About these data: all values are estimated by a machine-learned model of the named method and are neither calculated nor measured. Some random noise has been added.

Applied to Ti(0001) bonded to SnO2(110) (rutile structure) with 8.2e14 Mg atoms per square centimetre in between (remark: this method failed a lab check: a work of adhesion's change between two substrates), ML-predicted r2SCAN+rVV10 gives the work of separation (relaxed separated slabs minus the joined interface, per unit area, with the impurity on its preferred side) as 5.27 J/m².
Entry for the Hf interstitial located at the SiGe(001)/GdSi boundary (remark: an idealized interface): ML-predicted r2SCAN segregation energy (negative when the best interface site is more stable than a site inside the semiconductor) = -3.3 eV.
For a substitutional Te atom placed at the MnSi (FeSi type)-on-Ge(001) interface (remark: an idealized interface), the minimum segregation energy (interface minus semiconductor interior, at the most favourable site) expected from ML-predicted r2SCAN is about -2.4 eV.
Within ML-predicted HSE06, the interstitial trapping energy for an extra Ta atom between lattice sites added to a cluster of one Bi substituted next to a vacancy in Ge (Fd-3m) (remark: all defects neutral) comes to 2.6 eV.
For the pair stabilization energy (energy saved by combining two neutral defects into a neutral complex) for the first-neighbour pair formed by substitutional Ag on the Zr site and the N interstitial in HfZrO4, the ML-predicted HSE06 value is 1.82 eV.
Property: segregation energy (negative when the best interface site is more stable than a site inside the semiconductor); system: an extra B atom between lattice sites at the interface of TaGe2 on Si(001) (remark: an idealized interface); ML-predicted r2SCAN value: about -3.18 eV.
In the case of an extra vanadium atom between lattice sites and F at a site normally held by Te side by side in zinc-blende ZnTe, the defect binding energy (pair and separate parts all uncharged, positive means bound) from ML-predicted HSE06 is 1.05 eV.
With exchange and correlation described by ML-predicted HSE06, the association energy (energy released on pairing, with all species neutral) for a vacancy left by a missing Zn atom and interstitial Ni in adjacent positions in the wurtzite ZnO lattice is about 5.4 eV.
